| crystal | space group | system | theory | result |
|---|---|---|---|---|
| Cu9Re16O48 | Fmmm | neutral O vacancy | ML-r²SCAN | change in total cell magnetization due to one vacancy 0.01 μ_B |
| Cr2ScGe | P4/mmm | - | ML-r²SCAN | spin polarisation at the Fermi level -1 % |
| P-4m2 InGaAs2(100) [zincblende (110)] grown on Fm-3m HfB12(111) | - | - | ML-r²SCAN+rVV10 | shortest distance across the interface 2.1 angstrom |
| Ca3Sc4Al7 | C2/m | - | ML-r²SCAN | RMS Fermi velocity 3.1 ×10⁵ m/s |
| Y2Fe2Ga2Te | C2/m | - | ML-r²SCAN | largest principal value of ωp 2.1 eV |
| Co3Cu4 | I4/mmm | - | ML-r²SCAN | ε2^inter(2 eV) 15 |
| C14H12BrClN2O4 | P2_1, #4 | - | ML-r²SCAN with spin–orbit coupling | Eg (r2SCAN+SOC) 3.1 eV |
| Fm-3m LaTe(100) on Pa-3 FeS2(100) | - | - | ML-r²SCAN+rVV10 | shortest distance across the interface 2.7 angstrom |
| intermetallic Cu3Ag | C2/m, #12 | - | ML-r²SCAN | solar absorptance αs (opaque) 18 % |
| Pt4Cu2Ga9Ca2Sr4 | C2/m, #12 | - | ML-r²SCAN | C13 46 GPa |
| BeZnS2 | P-4m2 | - | ML-r²SCAN | cohesive energy per atom 3.9 eV atom⁻¹ |
| intermetallic YW7 | Fm-3m, #225 | - | ML-r²SCAN | unscreened free-electron (Drude) plasma energy 5.5 eV |
| Ba2PAt | R-3m | - | ML-r²SCAN+rVV10 | predicted smallest same-k valence-to-conduction gap with SOC 1.4 eV |
| intermetallic Ca2ZnGa7 | P-4m2, #115 | - | ML-r²SCAN | ε2^inter(0.5 eV) 33 |
| Ta2Ru3Ge | P4/mmm | - | ML-r²SCAN | C44 86 GPa |
| GdY3V4O16 | C222 | - | ML-r²SCAN | highest longitudinal piezoelectric constant e 0.0 C/m² |
| Sr4CaSi3 | I4/mcm | - | ML-r²SCAN | C44 24 GPa |
| AlGaPd2Co2Mn2 | P-4m2, #115 | - | ML-r²SCAN | C12 63 GPa |
| calcium magnesium phosphide Ca6Mg2P | Fm-3m, #225 | - | ML-r²SCAN | ρ0 × λ 24 ×10⁻¹⁶ Ω m² |
| (001) Al3ScY3SF19 surface | P-1, #2 | from the bulk band edges | ML-r²SCAN | CBM depth below vacuum 3.2 eV |
| intermetallic Mn3AlMo4Ir | P-1, #2 | - | ML-r²SCAN | Young's modulus 233 GPa |
| intermetallic Co2MnGa | Fm-3m, #225 | - | ML-r²SCAN | ε2^inter(0.5 eV) 50 |
| Ca7SnN6 | Pbcn | - | ML-r²SCAN shifted to the HSE06 gap | predicted absorption edge offset above Eg 0.09 eV |
| MnUO4 | Imma | - | ML-r²SCAN+U and HSE06 | position of the strongest infrared absorption band 494 cm⁻¹ |